Estimates from a network trained on simulations for materials that may not exist:

- KZn4(BO3)3 (P2/c): ML-r²SCAN+SOC magnitude of the conduction-band spin splitting 0.0 meV
- SnO4S (No. 46): ML-r²SCAN+SOC magnitude of the conduction-band spin splitting 1.6 meV
- BaCaMo2O8 (Cmcm): ML-r²SCAN+SOC magnitude of the conduction-band spin splitting 0.0 meV
- VHf3Li2CsS10 (No. 121): ML-r²SCAN+SOC magnitude of the conduction-band spin splitting 0.0 meV
- potassium cadmium zinc fluoride K3CdZn2F9 (No. 164): ML-r²SCAN+SOC magnitude of the conduction-band spin splitting 0.0 meV
- KMg2BO3F2 (No. 167): ML-r²SCAN+SOC magnitude of the conduction-band spin splitting 0.0 meV
- potassium lithium arsenide K2LiAs (No. 63): ML-r²SCAN+SOC magnitude of the conduction-band spin splitting 0.0 meV
- K2AuH3 (C2/c): ML-r²SCAN+SOC magnitude of the conduction-band spin splitting 0.0 meV
- HgFr2Br2F2 (No. 139): ML-r²SCAN+SOC magnitude of the conduction-band spin splitting 0.0 meV
- Al2NbSr4NO8 (No. 146): ML-r²SCAN+SOC magnitude of the conduction-band spin splitting 0.1 meV
- bismuth indium sulfide BiInS2 (No. 160): ML-r²SCAN+SOC magnitude of the conduction-band spin splitting 150.3 meV
- Ba3Na3Sb2As (No. 189): ML-r²SCAN+SOC magnitude of the conduction-band spin splitting 0.0 meV